Properties predicted by machine learning for real and hypothetical materials (not calculations)

| formula | space group | theory | E_f [eV atom⁻¹] |
|---|---|---|---|
| K3CoO4 | No. 42 | ML-r²SCAN+U | -1.34 |